Surrogate-model predictions

Compound; Space group; System; Theory; Remark; Result
wurtzite AlN; -; interstitial Ar atoms carrying total charge 0; ML-predicted r2SCAN; -; migration barrier 0.98 eV
monoclinic HfO2; P21/c; W_Hf-K_i pair; estimated HSE06; -; binding energy associated with W_Hf(-3) + K_i(0) → W_Hf–K_i(-3) 1.29 eV
tetragonal rutile SnO2; -; substitutional Re on the Sn site and Ge at a site normally held by Sn side by side; estimated HSE06; -; charge-conserving binding energy for Ge_Sn(0) + Re_Sn(+3) → Ge_Sn–Re_Sn(+3) 0.2 eV
quartz-type GeO2; -; Ga in place of one O atom paired with a Fe interstitial; ML-estimated HSE06; shallow levels aren't counted; energy of the +5/+3 transition above the valence band top 1.11 eV
alpha-Al2O3; R-3c; complex of a Ga_Al substitution and a Sb_Al substitution; estimated HSE06; shallow levels aren't counted; ε(-2/-4) − E_V 7.85 eV
4H-SiC; P63mc; nearest-neighbor pair of a Cu_i interstitial and P replacing a Si atom; ML-estimated HSE06; -; binding energy (positive if they attract) (Fermi level at mid-gap) -0.42 eV
wurtzite ZnO; -; nearest-neighbour pair of the Ni_i defect and a single Zn vacancy; ML-estimated HSE06; -; energy lowering upon pairing, v_Zn(-2) + Ni_i(+1) → v_Zn–Ni_i(-1) 2.82 eV
Si-I; -; N_i interstitial beside gold at a silicon site; ML-HSE06; -; energy gain upon Au_Si(0) + N_i(+1) → Au_Si–N_i(+1) 1.1 eV
monoclinic Ga2O3; -; Mg at a Ga site next to a Ni interstitial; ML-HSE06; -; association energy for Mg_Ga(-1) + Ni_i(0) → Mg_Ga–Ni_i(-1) 0.29 eV
HfZrO4; Pc; Al in place of one Hf atom paired with substitutional Be on the Zr sublattice, an ordered alloy; surrogate HSE06; -; fixed-charge binding energy (q = -1) 1.02 eV
diamond; -; beryllium interstitial beside substitutional oxygen on the carbon sublattice; estimated HSE06; -; fixed-charge binding energy for O_C(+1) + Be_i(+1) → O_C–Be_i(+2) 0.72 eV
SiO2; P3221; N migration by the interstitial mechanism, α-quartz, charge +1; surrogate r2SCAN; -; migration energy 1.38 eV